Machine-learning estimates, not calculations

1. baddeleyite (ZrO2), defect pair of Zn at the Zr position and the Co interstitial (Zn_{Zr}–Co_{i}): surrogate hybrid DFT (HSE06) (remark: shallow levels aren't counted) (3+/+) level's depth below the conduction band minimum 4.56 eV
2. quartz (SiO2) (space group P3221), defect pair of the K interstitial and the O self-interstitial (K_{i}–O_{i}): ML-predicted hybrid DFT (HSE06) (remark: shallow levels aren't counted) (2+/+) level's depth below the conduction band minimum 7.78 eV